ML estimates (not simulated directly)

CuCoCr4O8 (space group #216)
functional: ML-r²SCAN
log moment slope with log volume: 0.29

Gd3Sc3Ta3Co3Ni3Pd5 (space group #160)
functional: ML-r²SCAN
log moment slope with log volume: 0.20

TiMn2C2 (space group #166)
functional: ML-r²SCAN
log moment slope with log volume: 1.21

VCr2C2 (space group #63)
functional: ML-r²SCAN
log moment slope with log volume: 3.41

Y5VW4 (space group #123)
functional: ML-r²SCAN
log moment slope with log volume: 1.15

Ni3Ge (space group I4/mmm)
functional: ML-r²SCAN
log moment slope with log volume: 4.00

ScTa4Fe5 (space group #123)
functional: ML-r²SCAN
log moment slope with log volume: 2.60

Ba6CuIn2N (space group #12)
functional: ML-r²SCAN
log moment slope with log volume: 0.93

RbLaRu4As4 (space group #123)
functional: ML-r²SCAN
log moment slope with log volume: 2.52

AgNi2PbO6 (space group #1)
functional: ML-r2SCAN+U
log moment slope with log volume: 0.76

PtMn5Si7 (space group #8)
functional: ML-r²SCAN
log moment slope with log volume: 2.65